Surrogate-model predictions

Q: What does surrogate r²SCAN+rVV10 give for C2/m Ni3Sn4(001) on Pm-3m Ti3InN(100)?
A: The interfacial work of separation is 3.19 J/m2.

Task: estimate the surrogate r²SCAN+rVV10 result for cobalt aluminide (110) deposited on nickel disilicide (111) (fluorite type) (remark: this method has passed no lab check, and failed one on pairs that react).
Answer: interfacial work of separation 3.11 J/m2

Q: What does surrogate r²SCAN+rVV10 give for Ni3Sn4(20-1) on silver bromide (110) (remark: this method failed a lab check: work of separation)?
A: The interfacial work of separation is 1.11 J/m2.

Task: estimate the surrogate r²SCAN+rVV10 result for FeAl3Si2(110) on RuGa2(001) (remark: this method failed a lab check: work of separation).
Answer: interfacial work of separation 2.79 J/m2

Q: What does surrogate r²SCAN+rVV10 give for hafnium(0001) deposited on ditungsten carbide (111) (ζ-Fe2N type) (remark: this method has passed no lab check, and failed one on pairs that react)?
A: The interfacial work of separation is 4.46 J/m2.

Task: estimate the surrogate r²SCAN+rVV10 result for P63/mmc V2AlC(0001) on P4/mmm MnAl(201).
Answer: interfacial work of separation 4.38 J/m2

Task: estimate the surrogate r²SCAN+rVV10 result for lead(001) deposited on potassium magnesium fluoride (110) (cubic perovskite type) (remark: this method failed a lab check: a work of adhesion's change between two substrates).
Answer: interfacial work of separation 0.31 J/m2

Task: estimate the surrogate r²SCAN+rVV10 result for potassium selenide (110) on bismuth triiodide (01-12).
Answer: interfacial work of separation 0.62 J/m2

Q: What does surrogate r²SCAN+rVV10 give for Bi2Te2S(0001) on gadolinium vanadate (100)?
A: The interfacial work of separation is 0.26 J/m2.

Task: estimate the surrogate r²SCAN+rVV10 result for Pt(111) on TaN(110) (rock salt structure) (remark: this method has passed no lab check, and failed one on pairs that react).
Answer: interfacial work of separation 4.7 J/m2

Q: What does surrogate r²SCAN+rVV10 give for VNi3(001) on molybdenum monoboride (001)?
A: The interfacial work of separation is 5.86 J/m2.

Task: estimate the surrogate r²SCAN+rVV10 result for Y4C5(010) on copper dialuminide (211).
Answer: interfacial work of separation 2.64 J/m2

Q: What does surrogate r²SCAN+rVV10 give for Fm-3m Co2MnSn(110) on Fd-3m CoCr2O4(110) (remark: this method failed a lab check: work of separation)?
A: The interfacial work of separation is 2.11 J/m2.

Q: What does surrogate r²SCAN+rVV10 give for nickel monoaluminide (110) on ruthenium(0001)?
A: The interfacial work of separation is 4.6 J/m2.

Task: estimate the surrogate r²SCAN+rVV10 result for gadolinium niobate (110) on thallium iodide (001).
Answer: interfacial work of separation 0.53 J/m2

Q: What does surrogate r²SCAN+rVV10 give for cubic lanthanum(100) on yttrium sesquicarbide (100)?
A: The interfacial work of separation is 2.29 J/m2.